Machine-learning estimates, not calculations

Formula & Space group & System & Method & Remark & Result \\
\hline
o-HfO$_2$ & Pca2$_1$ & In–Ti complex (In$_{Hf}$–Ti$_{Hf}$) & ML-predicted HSE06 & - & pair binding energy for Fermi energy at mid-gap (energy cost of separating the pair) 0.12 eV \\
4H-SiC & P63mc & Al on Si's site next to Lu on C's site & ML-predicted HSE06 & - & pair binding energy for neutral pair from neutral constituents (energy cost of separating the pair) 2.32 eV \\
m-ZrO$_2$ & - & Ga–Cl complex (Ga$_{Zr}$–Cl$_{i}$) & ML-HSE06 & shallow levels aren't counted & trap depth E$_c$ − E$_t$ (1+/0) 4.07 eV \\
diamond cubic Si & - & Mg–F complex (Mg$_{Si}$–F$_{i}$) & estimated HSE06 & - & pair binding energy for Mg$_{Si}^{1-}$ + F$_{i}^{1+}$ -> (Mg$_{Si}$–F$_{i}$)$^{0}$ (energy cost of separating the pair) 1.67 eV \\
wurtzite AlN & P6$_3$mc & Ga–Na complex (Ga$_{Al}$–Na$_{Al}$) & ML-HSE06 & - & pair binding energy for neutral pair from neutral constituents (energy cost of separating the pair) 0.07 eV \\
wurtzite GaN & - & K–H complex (K$_{Ga}$–H$_{i}$) & ML-HSE06 & shallow levels aren't counted & trap depth E$_c$ − E$_t$ (1+/0) 2.53 eV \\
cubic C & Fd-3m & S–Fe complex (S$_{C}$–Fe$_{i}$) & ML-predicted HSE06 & shallow levels aren't counted & trap depth E$_c$ − E$_t$ (0/1-) 0.7 eV \\
alpha-quartz SiO2 & P3221 & I on O's site next to Zn on Si's site & estimated HSE06 & - & pair binding energy for I$_{O}^{1+}$ + Zn$_{Si}^{1+}$ -> (I$_{O}$–Zn$_{Si}$)$^{2+}$ (energy cost of separating the pair) 4.39 eV \\